These calculated values have been blurred a little, so none is exact

When the 1NN complex of N substituting for C with the C vacancy in 3C-SiC [F-43m] is calculated with approximate HSE06, the binding energy for N_C(+1) + v_C(+1) → N_C–v_C(+2) is -0.28 eV.
We ran approximate HSE06 on a complex of a Mg_Zr substitution and substitutional N on the O sublattice in monoclinic ZrO2 [P21/c] (remark: Mg_Zr–N_O(+5) has rearranged away from the named sites; Mg_Zr–N_O(+5) may not be converged) and found that its binding energy (attraction positive) for Mg_Zr(0) + N_O(+5) → Mg_Zr–N_O(+5) is 3.65 eV.
When a single H interstitial paired with a vacancy on the Si sublattice at nearest-neighbour distance in HfSiO4 [I41/amd] is calculated with approximate HSE06 (remark: the host may rearrange around v_Si–H_i(0); v_Si can rearrange into a lower defect), the binding energy for v_Si(-1) + H_i(+1) → v_Si–H_i(0) is 3.12 eV.
We ran approximate HSE06 on Mg substituting for Hf next to a vacancy on the O site in monoclinic HfO2 and found that its complex binding energy for total charge -2 is 0.33 eV.
We ran approximate HSE06 on Ga on Al's site next to Ga on Al's site in theta-Al2O3 and found that its fixed-charge binding energy (q = 0) is 0.01 eV.
When Si on the La sublattice as a nearest neighbour of N at a site normally held by O in hexagonal La2O3 [P-3m1] is calculated with approximate HSE06, the binding energy (positive if they attract) (N_O(-1) + Si_La(+1) → N_O–Si_La(0)) is 0.26 eV.
We ran approximate HSE06 on S on Ge's site next to a vacancy of Ge in germanium and found that its complex binding energy with E_F at the valence band's top is 2.03 eV.
We ran approximate HSE06 on the first-neighbour pair formed by a vacancy on the Ga sublattice and a single Si atom replacing Ga in wurtzite GaN [P63mc] and found that its association energy for Si_Ga(+1) + v_Ga(-2) → Si_Ga–v_Ga(-1) is 1.14 eV.
When a nearest-neighbor pair of a Zn vacancy and N replacing an O atom in wurtzite ZnO is calculated with approximate HSE06 (remark: N_O–v_Zn can rearrange into a lower defect), the binding energy with the Fermi level at mid-gap is 2.68 eV.
We ran approximate HSE06 on the 1NN complex of the Be_Ga substitutional defect with one Be atom in place of a host Ga atom in beta-Ga2O3 [C2/m] and found that its stabilization energy of the pair in Be_Ga(-1) + Be_Ga(0) → Be_Ga–Be_Ga(-1) is -0.07 eV.
When a nearest-neighbor pair of sulfur on the nitrogen site and carbon in place of one boron atom in cubic BN is calculated with approximate HSE06 (remark: C_B–S_N can rearrange into a lower defect), the reaction energy gain for C_B(0) + S_N(+1) → C_B–S_N(+1) is 0.39 eV.
When B on Si's site next to C on Si's site in β-Si3N4 is calculated with approximate HSE06, the binding energy (positive if they attract) (B_Si(-1) + C_Si(-1) → B_Si–C_Si(-2)) is -0.53 eV.
When Ga at a site normally held by As as a nearest neighbour of the Ga_As substitutional defect in zinc-blende GaAs is calculated with approximate HSE06, the binding energy (positive if they attract) (Ga_As(0) + Ga_As(0) → Ga_As–Ga_As(0)) is 0.5 eV.
When the 1NN complex of F at a site normally held by O with a single F atom replacing O in Hf0.5Zr0.5O2 in hafnia's polar orthorhombic form, with Hf and Zr in alternate (001) planes is calculated with approximate HSE06, the binding energy (positive if they attract) (F_O(+1) + F_O(+1) → F_O–F_O(+2)) is -0.44 eV.
When Bi on Si's site next to Ge on Si's site in diamond cubic Si is calculated with approximate HSE06, the binding energy (positive if they attract) (between neutral defects) is -0.01 eV.
When Sn at a site normally held by Si as a nearest neighbour of substitutional Zr on the Si site in α-quartz SiO2 is calculated with approximate HSE06, the binding energy, neutral complex from neutral partners is -0.1 eV.
When the Ti_In-O_i complex in bixbyite In2O3 [Ia-3] is calculated with approximate HSE06, the reaction energy gain for Ti_In(+1) + O_i(0) → Ti_In–O_i(+1) is 0.59 eV.
When N replacing a S atom next to a V_Mo vacancy in 2H-MoS2 [P63/mmc] is calculated with approximate HSE06 (remark: the host may rearrange around N_S–v_Mo(-2); N_S–v_Mo can rearrange into a lower defect), the energy gain upon N_S(-1) + v_Mo(-1) → N_S–v_Mo(-2) is 0.2 eV.
We ran approximate HSE06 on one Mg atom in place of a host Ti atom in the first coordination shell of Mg on the Ti sublattice in rutile TiO2 (remark: sensitive to the host's soft mode; the host may rearrange around Mg_Ti–Mg_Ti(0)) and found that its binding energy in the neutral charge state is 0.77 eV.
When substitutional P on the Si site adjacent to the P-on-Ge substitution in zinc-blende SiGe (an ordered alloy) is calculated with approximate HSE06 (remark: P_Ge–P_Si can rearrange into a lower defect; P_Si(+1) can rearrange into a lower defect), the binding energy associated with P_Ge(+1) + P_Si(+1) + 2 e⁻ → P_Ge–P_Si(0) is 0.47 eV.
When H at an interstitial site immediately neighbouring an extra C atom between lattice sites in C [Fd-3m] is calculated with approximate HSE06, the binding energy for C_i(0) + H_i(-1) → C_i–H_i(-1) is 4.07 eV.
We ran approximate HSE06 on a nearest-neighbor pair of a Si_Ga substitution and N at an O site in crystalline InGaZnO4, with Ga and Zn ordered in rows (remark: N_O(+5) may not be converged) and found that its binding energy at E_F = the valence band's top is -2.82 eV.